Estimates, from a fitted model

Columns: ML-estimated modulus of compression [GPa]; ML-estimated formation enthalpy [eV/atom]
Sn7Co3: 110, -0.11
TaS3Ni2: 74, -0.80
Mg2Ge0.6Sn0.4: 49, -0.34
Gd2Sn2S7: 72, -1.35
DyLaO3: 140, -3.83
ZnGa2Si2O8: 100, -2.62
Cu1.37Ni0.63O: 120, -0.65
K0.1Na0.9F: 46, -2.98
PCu: 100, -0.13
La2Bi: 51, -0.88
CuTiO3: 90, -2.30
EuHg2Si2: 58, -0.35
Mn(FeSb3)4: 80, -0.10
Ti3P2O9: 68, -2.94
NdB2: 140, -0.59
Sn7Re3: 120, 0.04
Sr2NiO2Zn2Se2: 65, -1.75
Ca1.4Mg0.987Fe0.01Mn0.002C1.601O6: 100, -2.56
NiTiF6: 20, -3.06
CsCSO: 15, -1.16
ErZrRu11: 240, -0.11
ZrB4: 230, -0.66
Sr2.99Mg0.01Co1.96Al0.04Si3O12: 120, -2.89
NF4P4O6Br: 16, -2.12